# Values estimated by a neural network (not first-principles results)

Compound; Space group; System; Theory; Ionization potential (IP) [eV]
orthorhombic Ba2CrCl6 (110); Pnnm; -; ML-r²SCAN+rVV10; 4.40
hexagonal K6PbSe4 (10-10); P63mc; -; ML-DFT-r2SCAN; 2.93
H4MgZn3N4; P-43m; (110) surface; ML-DFT-r2SCAN; 4.52
orthorhombic AgHg2GaS4 (110); Pmn21; -; ML-DFT-r2SCAN; 5.92
orthorhombic SrCdO2 (101); Pnma; -; ML-DFT-r2SCAN; 4.06
orthorhombic ordered Sn0.5Ge0.5C (010); Pna21; -; ML-DFT-r2SCAN; 5.27
cubic ZnV4S8 (110); F-43m; -; ML-r²SCAN+rVV10; 5.51
SeH; C2/m; (001) surface; ML-r²SCAN+rVV10; 5.30
monoclinic Fr2W3O8F4 (001); C2; -; ML-r²SCAN+rVV10; 6.92
triclinic KGaSBr2 (001); P-1; -; ML-DFT-r2SCAN; 6.60
orthorhombic Mg15Zn6N2O25 (111); Pmmn; -; ML-r²SCAN+U; 4.65
monoclinic C15H18O3S (101); P21; -; ML-r²SCAN+rVV10; 5.58
orthorhombic AuPS (210); Pnma; -; ML-DFT-r2SCAN; 5.39
NiS2O6F2; P-3; (0001) surface; ML-r²SCAN+U; 8.32
YTiTaO6; Pna21; (110) surface; ML-DFT-r2SCAN; 6.76
hexagonal CsScS2 (10-12); P-6m2; -; ML-DFT-r2SCAN; 4.14
tetragonal MgZnHfS4 (110); P4122; -; ML-r²SCAN+rVV10; 6.18
triclinic BaGeSe2 (102); P1; -; ML-r²SCAN+rVV10; 4.32
orthorhombic LiPbF3 (100); Pnma; -; ML-DFT-r2SCAN; 6.87
orthorhombic Sr4Al2WO10 (021); Cmcm; -; ML-r²SCAN+rVV10; 4.69
Cs4SnGe8; I4mm; (110) surface; ML-DFT-r2SCAN; 3.14
monoclinic Li2Mo3Se2O2 (011); Pm; -; ML-DFT-r2SCAN; 4.08
Al2SnBr8; C2/c; (100) surface; ML-r²SCAN+rVV10; 7.13
Cs3CaSr2Br9; Pnma; (011) surface; ML-r²SCAN+rVV10; 6.27
orthorhombic Li6SbN (201); Cmme; -; ML-r²SCAN+rVV10; 3.04
triclinic SrGa2(SeO3)4 (102); P-1; -; ML-DFT-r2SCAN; 6.80
Y2Zn2S5; C2/c; (100) surface; ML-r²SCAN+rVV10; 6.30
monoclinic GeNbWO5N (13-1); Cc; -; ML-r²SCAN+D4; 6.01
cubic Y2Ce2O7 (100); Fd-3m; -; ML-DFT-r2SCAN; 5.16
BeAl2S4; I-4; (100) surface; ML-DFT-r2SCAN; 6.56
trigonal CaMg5Sb4 (0001); P-3m1; -; ML-r²SCAN+rVV10; 4.07
orthorhombic RbGd(CO3)2 (110); Pmc21; -; ML-DFT-r2SCAN; 5.33